Surrogate-model predictions

Calculations on the As-H pair (As(O)–H(i)) in ferroelectric orthorhombic HfO2 with surrogate hybrid DFT (HSE06) (remark: shallow levels aren't counted) yield a charge-state transition level (2+/0) referenced to the VBM of 2.3 eV.